Machine-learning estimates for known or invented materials (not simulated directly):

ML-r2SCAN gives tetragonal In₂SnFe₃ (P4/mmm) a ħω_p of 3.3 eV.
an ML model of a learned potential gives amorphous SiScOxNy (Si:Sc = 88:12, O:N = 60:40) a ρ of 2.7 g/cc.
ML-r2SCAN predicts that monoclinic La₃SbAsN (P2₁/m) has an electronic contribution to the dielectric constant of 12.
ML-r²SCAN+rVV10 predicts that a neutral vacancy on the N sublattice (V_N) in rhombohedral InYN₂ (R3̄m) (N-rich regime) has a formation energy E_f of 2.8 eV.
ML-r²SCAN+rVV10 gives amorphous Y₀.₄₈Si₀.₂₇Ge₀.₂₅O₁.₇₆ (remark: a learned potential made the glass) a modulus of elasticity of 93 GPa.
ML-r²SCAN+rVV10 with HSE06 band edges predicts that monolayer α-In2Se3 (octahedral In down) on W(110) (remark: this method failed a lab check) has an n-type SBH of 0.2 eV.
an ML model of the study of a defect (r²SCAN, against HSE06's band edges) gives Al on Ge's site in Ba5Ge2N6 (C2/c) (remark: further charges may be stable) a defect formation enthalpy at mid-gap EF under the growth conditions most favourable to the defect of 0.7 eV.
ML-r2SCAN predicts that a neutral vacancy on the In sublattice (V_In) in rhombohedral In₄BiAgS₈ (R3m) (In-rich regime) has a formation energy E_f of 3.5 eV.
ML-r²SCAN+rVV10 gives amorphous Sb30Te70 (remark: a learned potential made the glass) a formation energy per atom (E_form) of 0.0 eV atom⁻¹.
ML-PBEsol predicts that CaReO3 (R-3c) has an E_f of -2.1 eV atom⁻¹.
ML-r²SCANh predicts that rhombohedral In₂Zn₃O₆ (R3m) has an E_f of -1.7 eV atom⁻¹.
ML-r²SCAN+rVV10 predicts that trigonal ZnLaSiSb (P3̄m1) has an E_f of -0.6 eV atom⁻¹.
ML-r2SCAN gives hexagonal Zr₂Gd₆LaNaN₁₀ (P6̄m2) an E_f of -1.6 eV atom⁻¹.
ML-r2SCAN predicts that monoclinic AlLa₃Ge (C2/m) has a predicted E_gap of 0.0 eV.
ML-r2SCAN gives Y2Sc4Ge5Pd7 (Pma2) a bulk modulus of 122 GPa.
ML-r²SCAN+rVV10 gives monoclinic InAs₃S₆ (P2₁/m) a predicted E_gap of 0.9 eV.